| formula | space group | functional | reflectivity at the dip [%] |
|---|---|---|---|
| BaMgZn2Si2 | P-3m1 | ML-r²SCAN | 46 |
| Ga6 La1 Ni1 | P4/mmm, #123 | ML-r²SCAN | 55 |
| Al1 Ga2 Ge5 Sc4 | I-4m2, #119 | ML-r²SCAN | 53 |
| Pd1 Rh5 V6 | Pm, #6 | ML-r²SCAN | 60 |
| C1 Ge1 Hg2 N1 Si1 | C2, #5 | ML-r2SCAN+rVV10 | 36 |
| Ag1 La1 Sn1 | P63mc, #186 | ML-r²SCAN | 42 |
| In2 Nd2 Ni2 Rh1 Sc1 Si4 | R32, #155 | ML-r²SCAN | 45 |
| Cu1 Ge1 Rh1 Zn1 | F-43m, #216 | ML-r²SCAN | 35 |